Estimates, from a fitted model

For each compound: ML-estimated stiffness coefficient C11 [gigapascals]; ML-estimated average atomic volume [Å³ per atom]; ML-estimated thermal expansion coefficient [10⁻⁶/K]; ML-estimated enthalpy of formation [eV/atom]; ML-estimated Debye temperature Θ_D [K]
Cu1.87Bi0.13O (copper bismuth oxide) (Pn-3m, No. 224) | 119, 13.4, 1.3, -0.59, 180
Ni0.81Cu0.19Bi2O4 (nickel copper bismuth oxide) (Fd-3m, No. 227) | 105, 14.5, 10.9, -1.26, 270
Tb2Zr2O7 (terbium zirconium oxide) | 311, 13.2, 8.8, -3.84, 520
TmMn2SiN2 | 269, 12.4, 10.0, -0.97, 460
NaYCN2 | 119, 15.1, 14.9, -0.99, 380
SrCa3Ta2O9 (strontium calcium tantalum oxide) | 224, 13.6, 10.2, -3.34, 450
Lu0.2V0.8B6.09 (lutetium vanadium boride) | 454, 8.2, 5.2, -0.32, 920
Ni0.264Fe3.036Ge (nickel iron germanide) | 209, 12.2, 12.9, -0.13, 370